Estimates, from a fitted model

# ML-estimated mean atomic volume [Å³]; ML-estimated Debye temperature Θ_D [K]
MoONbO4 [P4/n, #85] | 13.36, 400
Ta5SiB2 | 13.81, 440
CoC2S2I8F2 | 33.0, 110
Li2Zn3H4S3O16 | 10.03, 440
SmFeAsO0.92F0.08 | 16.54, 310
TbBi2FeO6 | 14.09, 310
K3B6BrS10 | 22.1, 260
SrGa2Cu2 | 19.39, 260
Pr5Bi2Br9 | 31.7, 170
Ta3Ni2 | 15.03, 320
PrAgGe | 22.2, 290
CuAsH4C5NO3 | 11.60, 280
Mg2.1Cu0.9V2O8 | 11.15, 540
CaH6WO7 | 9.99, 340
Nd3Nb3Se2O4F12 | 15.99, 280
K2Sn2Se5 | 30.6, 150
LiC6O3NH6S [P21/c] | 10.33, 330
Y(FeSb3)4 | 22.1, 310
BaGd2O4 | 16.25, 350
ZnTe0.9PdW0.1O6 | 11.10, 410
Ni2La2Cu2Ti2O11 | 11.13, 460
V2HgS6 | 19.58, 220
LiTaTeO5 [C2/c, #15] | 13.34, 330
Ca2LaClO3 | 17.13, 390
TaFe2Ag2C5O6 | 14.34, 310
Ba2VMo4HO13 | 12.90, 380
BaTiCu2SnSe3 | 23.6, 230
BaNbCl7 [P21/m] | 27.0, 190
Na2AsH4O5 | 10.92, 380
ScAlCo | 15.84, 440
In2Ga4O9 | 11.24, 500
CsV3Fe3O12 | 14.19, 400